ML-r²SCAN+rVV10 predicts that GeBi₂Te₄ (R3̄m, no. 166) has a mean linear CTE at 300 K of 18 ppm/°C.
ML-r²SCAN+U predicts that the (11-20) surface of Sr2CaF6 (P-31m) has a surface formation energy of 0.5 J m⁻².
ML-HSE predicts that InZn₄AlLiN₅ (Pnma, no. 62) (remark: without LO-TO splitting) has a maximum zone-center phonon frequency (no LO-TO splitting) of 765 1/cm.
ML-r²SCAN+rVV10 gives the (102̄) surface of silver dicyanamide (AgC₂N₃) (P2₁/m, no. 11) a surface formation energy of 0.2 J m⁻².
ML-r²SCAN predicts that the amorphous HfO₂–CaMo interface (remark: a learned potential made the glass; this method failed a lab check) has an effective work function of the metal on the dielectric of 3.3 eV.
ML-r²SCAN+rVV10 predicts that monolayer PtTe2 on TiSe2 has an ideal work of separation (unrelaxed) of 0.3 J m⁻².
ML-r²SCAN+rVV10 predicts that InBiSr₂Te₅ (Cmc2₁, no. 36) has an incompressibility of 33 GPa.
ML-r²SCAN+rVV10 predicts that the (101) surface of BeMgC (P4/nmm, no. 129) has an ionization potential of 3.1 eV.
ML-r²SCAN gives the (202̄1) surface of RhLi₄N₂ (P6₃/mmc, no. 194) a surface formation energy of 0.7 J m⁻².
ML-r²SCAN gives Bi₂Sr₂Ba (P3̄m1, no. 164) (temperature: 300) a mean κ_lat at 300 K with no phonon–isotope scattering (r2SCAN phonon BTE) of 1.6 W m⁻¹ K⁻¹.
ML-r²SCAN, quasi-harmonic to first order gives NaCaSb (F-43m) a r²SCAN orientation-averaged coefficient of linear thermal expansion at 300 K of 17 ppm/°C.
ML-r²SCAN predicts that HfSeS₄ (P2₁/c, no. 14) has a modulus of rigidity of 13 GPa.
ML-r²SCAN with HSE06 band edges predicts that ScPd₃ in contact with Ge (110) (remark: this method failed a lab check) has a φBn of 0.5 eV.
ML-r²SCAN+rVV10 gives ML MoSi₂N₄/Tl (0001) an ideal work of separation (unrelaxed) of 0.3 J m⁻².
ML-r²SCAN and HSE06 gives CaZn3F8 (Cm) a low-frequency dielectric constant of 8.
ML-r²SCAN+rVV10 predicts that monolayer GaS on ZrC(100) has an ideal work of separation (unrelaxed) of 0.5 J m⁻².
ML-HSE06+SOC predicts that AlAs0.375Sb0.625/In0.6875Al0.3125As0.5P0.5 on Ge(110) (remark: this method failed a lab check) has a conduction band lineup (In₀.₆₈₇₅Al₀.₃₁₂₅As₀.₅P₀.₅ measured from AlAs₀.₃₇₅Sb₀.₆₂₅) of 0.1 eV.
ML-r²SCAN gives the (0001) surface of Bi₃RbS₄ (P6₃/mmc, no. 194) a surface formation energy of 0.3 J m⁻².
ML-r²SCAN+D3 predicts that amorphous As61Te39 (remark: a learned potential made the glass) has an estimated band gap excluding tail states of 1.1 eV.
ML-r²SCAN gives Ni₇TcCdGe₇Te₂₄ (C2/m, no. 12) a formation enthalpy of -0.2 eV/atom.
ML-r²SCAN+rVV10 with HSE06 band edges gives I41md NbP(001) on Imma MgB7(011) (remark: this method failed a lab check) a φBn of 1.0 eV.
an ML model of a learned potential gives amorphous Ge26As26S48 a dens. of 3.3 g/cm³.
ML-HSE gives Cl_P in sodium monophosphide (NaP) (P2₁2₁2₁, no. 19) (remark: further charges may be stable) a charge-state transition level (1+/0) referenced to the VBM of 0.4 eV.
ML-RPBE gives the (0001) surface of V4Ni3Se6S8 (P-3) a ΔE_CH₃* (RPBE) of 0.8 eV.